Estimates, from a fitted model

Columns: ML-estimated Debye θ [kelvin]; ML-estimated shear modulus [GPa]; ML-estimated point of fusion [K]
Hf0.1Ta0.9 (Im-3m): 248 67 3100
BaRh2Sb2: 209 32 1600
MoCr: 510 120 2400
Ni$_{6}$Mo$_{6}$N: 476 120 1700
Tb$_{1.6125}$Mn$_{0.5375}$Ir$_{5}$B$_{2}$: 293 100 2000
NdNi5Ge: 349 57 1500
Dy$_{2}$FeO$_{4}$: 377 57 2100
PbTe$_{0.92}$Ge$_{0.08}$: 164 21 1000
TiNi2SnBi2: 248 43 1100
La$_{3}$(B$_{3}$Co$_{4}$)$_{2}$: 494 90 1700
AuBi2: 140 19 680
Al$_{2}$Cu$_{3}$: 404 57 1100
Cd$_{2}$In$_{3}$Fe$_{5}$Ge$_{2}$O$_{18}$: 450 59 1600
Ga$_{2}$BiAs: 243 32 890
Sm4In21Cu10: 257 39 1100
SrCuSn: 242 27 1200
CaPtBi$_{2}$ (#62): 171 22 1200
Zr$_{0.2}$Hf$_{0.8}$As$_{1.58}$Se$_{0.39}$: 322 64 1800
YbRhS$_{3}$: 300 44 1500
LaPt4As12: 283 55 1400
Ag2HgGeSSe3: 164 13 970
Kr$_{0.95}$Pb$_{0.05}$ (#225): 75.3 2.0 150
Cr$_{0.34}$Ge$_{5.66}$: 327 42 830
Co₁₅LaSm: 349 56 1500
NaAl0.99Mn0.01Ge: 277 22 1000
CsTlTe: 104 7.3 860
YbAsPt: 207 39 1700
Nd$_{4}$Pt$_{0.0775}$Pd$_{1.4725}$Fe$_{1.25}$Ge$_{4}$: 268 42 1500
Bi$_{3}$Ru: 135 23 850
In$_{2}$Mo$_{4}$O$_{15}$: 275 19 1100
Zr$_{3}$Ni$_{2}$As$_{7}$: 344 60 1500
PtSe: 192 27 1500